Estimated by a model fitted to DFT

[ML-predicted r2SCAN+rVV10] cadmium(0001) on SrAs(10-10) (remark: this method failed a lab check: work of separation): work of separation per unit area = 1 J/m²
[ML-predicted r2SCAN+rVV10] BaAg2(112) on TbZn(100): work of separation per unit area = 1.9 J/m²
[ML-predicted r2SCAN+rVV10] zirconium dihydride (101) on dimolybdenum nitride (100): work of separation per unit area = 2.9 J/m²
[ML-predicted r2SCAN+rVV10] P42/mnm GeO2(110) on Cmcm NaAlF4(010): work of separation per unit area = 0.4 J/m²
[ML-predicted r2SCAN+rVV10] niobium digermanide (0001) on ZnO2H2(010) (remark: this method failed a lab check: work of separation): work of separation per unit area = 1.6 J/m²
[ML-predicted r2SCAN+rVV10] YIr2(100) on CZTS(001) (remark: this method failed a lab check: work of separation): work of separation per unit area = 3 J/m²
[ML-predicted r2SCAN+rVV10] P63/mmc Ta2GaC(0001) on R-3m Sb2Te3(0001) (remark: this method failed a lab check: work of separation): work of separation per unit area = 2.3 J/m²
[ML-predicted r2SCAN+rVV10] platinum monogermanide (001) on TbMg(110): work of separation per unit area = 2.7 J/m²
[ML-predicted r2SCAN+rVV10] hafnium dihydride (101) on RbLuS2(0001) (remark: this method failed a lab check: work of separation): work of separation per unit area = 0.2 J/m²
[ML-predicted r2SCAN+rVV10] P4/mmm MnIr(112) on F-43m ScNiSb(110) (remark: this method failed a lab check: work of separation): work of separation per unit area = 3.1 J/m²
[ML-predicted r2SCAN+rVV10] C2/m CuAl(10-1) on Fd-3m ScNi2(111): work of separation per unit area = 3.7 J/m²
[ML-predicted r2SCAN+rVV10] tantalum trisulfide (10-1) on lead(100): work of separation per unit area = 0.4 J/m²
[ML-predicted r2SCAN+rVV10] CuAu(110) on magnesium diboride (0001): work of separation per unit area = 3.2 J/m²
[ML-predicted r2SCAN+rVV10] Fm-3m Au(100) on P2/c MgWO4(110) (remark: this method failed a lab check: work of separation): work of separation per unit area = 0.5 J/m²
[ML-predicted r2SCAN+rVV10] zirconium monotelluride (10-10) on ditantalum nitride (0001): work of separation per unit area = 2.4 J/m²
[ML-predicted r2SCAN+rVV10] ruthenium aluminide (110)–tantalum disilicide (11−21) interface (remark: this method has passed no lab check, and failed one on pairs that react): interface separation energy = 4 J/m²
[ML-predicted r2SCAN+rVV10] La(001) on Mo2N(100) (anti-anatase structure) (remark: this method has passed no lab check, and failed one on pairs that react): interface separation energy = 2.3 J/m²
[ML-predicted r2SCAN+rVV10] osmium(0001) on scandium arsenide (100): work of separation per unit area = 2.6 J/m²
[ML-predicted r2SCAN+rVV10] titanium disilicide (010) [Cmcm] on potassium chloride (110) (remark: this method failed a lab check: work of separation): work of separation per unit area = 0.6 J/m²
[ML-predicted r2SCAN+rVV10] cubic zinc sulfide (111)A on sodium sulfide (111): work of separation per unit area = 0.6 J/m²
[ML-predicted r2SCAN+rVV10] calcium fluoride (111) on indium monosulfide (010): work of separation per unit area = 0.5 J/m²
[ML-predicted r2SCAN+rVV10] niobium tetratelluride (110) on 1T'-MoTe2(001): work of separation per unit area = 0.2 J/m²
[ML-predicted r2SCAN+rVV10] tantalum disulfide (0001) on gallium(100): work of separation per unit area = 0.8 J/m²
[ML-predicted r2SCAN+rVV10] palladium monogermanide (111) on AuSn(10-10): work of separation per unit area = 1.8 J/m²
[ML-predicted r2SCAN+rVV10] Pm-3n Nb3Sn(110) on R-3 Mo3Te4(01-12): work of separation per unit area = 2.6 J/m²
[ML-predicted r2SCAN+rVV10] TiTc(111) on hexagonal cadmium selenide (0001)A (remark: this method failed a lab check: work of separation): work of separation per unit area = 2.5 J/m²
[ML-predicted r2SCAN+rVV10] gadolinium antimonide (100) on dimolybdenum nitride (001): work of separation per unit area = 2.7 J/m²
[ML-predicted r2SCAN+rVV10] Al(001) on ZrO2(−111) (baddeleyite structure) (remark: this method failed a lab check: a work of adhesion's change between two substrates): interface separation energy = 1.3 J/m²
[ML-predicted r2SCAN+rVV10] zirconium pentatelluride (010) on iridium(100): work of separation per unit area = 2 J/m²
[ML-predicted r2SCAN+rVV10] P4/mbm Ta3B2(100) on P63mc AlN(10-10) (remark: this method failed a lab check: work of separation): work of separation per unit area = 2.5 J/m²
[ML-predicted r2SCAN+rVV10] magnesium fluoride (100) on zinc germanium phosphide (110): work of separation per unit area = 0.3 J/m²
[ML-predicted r2SCAN+rVV10] tin(100)–SrVO3(110) interface (remark: this method has passed no lab check, and failed one on pairs that react): interface separation energy = 0.6 J/m²